Values estimated by a neural network for possibly hypothetical materials (not calculations).

Q: What does an ML model of a dielectric-dependent hybrid+SOC give for the β-Al₀.₇₅In₀.₅Ga₀.₇₅O₃/β-AlGaO₃ heterojunction grown on β-AlIn₀.₂₅Ga₀.₇₅O₃(2̄01) (remark: this method failed a lab check)?
A: The VBO (first layer relative to the second layer) is 0.51 eV.

Q: What does an ML model of a dielectric-dependent hybrid+SOC give for the NaTaO₃/PbZr₀.₂₅Ti₀.₇₅O₃ heterojunction grown on GdScO₃(001) (remark: this method failed a lab check)?
A: The VBO (first layer relative to the second layer) is -1.15 eV.

Q: What does an ML model of a dielectric-dependent hybrid+SOC give for the LaScO₃/BaTiO₃ heterojunction grown on AgNbO₃(001) (remark: this method failed a lab check)?
A: The VBO (first layer relative to the second layer) is -0.21 eV.

Q: What does an ML model of a dielectric-dependent hybrid+SOC give for the SrZrO₃/Ba₀.₅Sr₀.₅Sn₀.₅Ti₀.₅O₃ heterojunction grown on KNbO₃(001) (remark: this method failed a lab check)?
A: The VBO (first layer relative to the second layer) is -0.21 eV.

Q: What does an ML model of a dielectric-dependent hybrid+SOC give for the β-Al₁.₅In₀.₂₅Ga₀.₂₅O₃/β-AlIn₀.₂₅Ga₀.₇₅O₃ heterojunction grown on β-Ga₂O₃(2̄01) (remark: this method failed a lab check)?
A: The VBO (first layer relative to the second layer) is -0.14 eV.

Task: estimate the ML model of a dielectric-dependent hybrid+SOC result for NaSbO3/SrZrO3 on PrYO3(001) (remark: this method failed a lab check).
Answer: VBO (first layer relative to the second layer) 0.12 eV

Q: What does an ML model of a dielectric-dependent hybrid+SOC give for KTa0.75Nb0.25O3/PbZrO3 on PbSnO3(001) (remark: this method failed a lab check)?
A: The VBO (first layer relative to the second layer) is -0.74 eV.

Q: What does an ML model of a dielectric-dependent hybrid+SOC give for SrHf0.5Ti0.5O3/PbZrO3 on LaAlO3(001) (remark: this method failed a lab check)?
A: The VBO (first layer relative to the second layer) is -1.19 eV.

Task: estimate the ML model of a dielectric-dependent hybrid+SOC result for the Ba₀.₅Pb₀.₅SnO₃/Ba₀.₅Ca₀.₅Zr₀.₂₅Hf₀.₇₅O₃ heterojunction grown on KTaO₃(001) (remark: this method failed a lab check).
Answer: VBO (first layer relative to the second layer) 0.55 eV

Q: What does an ML model of a dielectric-dependent hybrid+SOC give for the La₀.₅Y₀.₅Al₀.₂₅Sc₀.₇₅O₃/Sr₀.₅Ca₀.₅ZrO₃ heterojunction grown on SrZr₀.₇₅Sn₀.₂₅O₃(001) (remark: this method failed a lab check)?
A: The VBO (first layer relative to the second layer) is 0.60 eV.

Task: estimate the ML model of a dielectric-dependent hybrid+SOC result for the YAlO₃/La₀.₅Y₀.₅ScO₃ heterojunction grown on SrTiO₃(001) (remark: this method failed a lab check).
Answer: VBO (first layer relative to the second layer) -0.24 eV

Task: estimate the ML model of a dielectric-dependent hybrid+SOC result for the NaTaO₃/LaAlO₃ heterojunction grown on La₀.₅Y₀.₅Ga₀.₂₅Sc₀.₇₅O₃(001) (remark: this method failed a lab check).
Answer: VBO (first layer relative to the second layer) -0.20 eV

Task: estimate the ML model of a dielectric-dependent hybrid+SOC result for PbSnO3/LaScO3 on LSAT(001) (remark: this method failed a lab check).
Answer: VBO (first layer relative to the second layer) 0.50 eV

Q: What does an ML model of a dielectric-dependent hybrid+SOC give for β-Al0.25In0.25Ga1.5O3/β-In0.25Ga1.75O3 on β-Al0.75Ga1.25O3(001) (remark: this method failed a lab check)?
A: The VBO (first layer relative to the second layer) is 0.00 eV.

Q: What does an ML model of a dielectric-dependent hybrid+SOC give for the β-AlIn₀.₂₅Ga₀.₇₅O₃/β-AlIn₀.₅Ga₀.₅O₃ heterojunction grown on β-Al₁.₅In₀.₂₅Ga₀.₂₅O₃(001) (remark: this method failed a lab check)?
A: The VBO (first layer relative to the second layer) is -0.23 eV.

Task: estimate the ML model of a dielectric-dependent hybrid+SOC result for the β-Al₀.₅In₀.₅GaO₃/β-Al₀.₂₅In₀.₂₅Ga₁.₅O₃ heterojunction grown on β-AlIn₀.₂₅Ga₀.₇₅O₃(2̄01) (remark: this method failed a lab check).
Answer: VBO (first layer relative to the second layer) 0.29 eV

Q: What does an ML model of a dielectric-dependent hybrid+SOC give for β-Al1.25Ga0.75O3/β-Ga2O3 on β-AlIn0.5Ga0.5O3(010) (remark: this method failed a lab check)?
A: The VBO (first layer relative to the second layer) is -0.08 eV.

Task: estimate the ML model of a dielectric-dependent hybrid+SOC result for the β-(In₀.₁₂₅Ga₀.₈₇₅)₂O₃/β-Al₁.₂₅In₀.₅Ga₀.₂₅O₃ heterojunction grown on β-Al₀.₂₅Ga₁.₇₅O₃(2̄01) (remark: this method failed a lab check).
Answer: VBO (first layer relative to the second layer) 0.04 eV

Task: estimate the ML model of a dielectric-dependent hybrid+SOC result for β-Al1.25Ga0.75O3/β-Al0.75In0.5Ga0.75O3 on β-Al0.75Ga1.25O3(−201) (remark: this method failed a lab check).
Answer: VBO (first layer relative to the second layer) -0.66 eV

Q: What does an ML model of a dielectric-dependent hybrid+SOC give for the β-(Al₀.₇₅In₀.₂₅)₂O₃/β-Al₀.₇₅In₀.₂₅GaO₃ heterojunction grown on β-Al₀.₇₅Ga₁.₂₅O₃(001) (remark: this method failed a lab check)?
A: The VBO (first layer relative to the second layer) is -0.19 eV.

Task: estimate the ML model of a dielectric-dependent hybrid+SOC result for the NaTaO₃/Sr₀.₅Pb₀.₅SnO₃ heterojunction grown on KTaO₃(001) (remark: this method failed a lab check).
Answer: VBO (first layer relative to the second layer) -0.67 eV

Task: estimate the ML model of a dielectric-dependent hybrid+SOC result for the AgNbO₃/BaSnO₃ heterojunction grown on KTaO₃(001) (remark: this method failed a lab check).
Answer: VBO (first layer relative to the second layer) 1.28 eV

Task: estimate the ML model of a dielectric-dependent hybrid+SOC result for KTaO3/BaSn0.5Ge0.5O3 on Ba0.5Sr0.5HfO3(001) (remark: this method failed a lab check).
Answer: VBO (first layer relative to the second layer) 0.00 eV

Task: estimate the ML model of a dielectric-dependent hybrid+SOC result for the YGa₀.₇₅Sc₀.₂₅O₃/LaAl₀.₇₅Ga₀.₂₅O₃ heterojunction grown on YGa₀.₇₅Sc₀.₂₅O₃(001) (remark: this method failed a lab check).
Answer: VBO (first layer relative to the second layer) -0.16 eV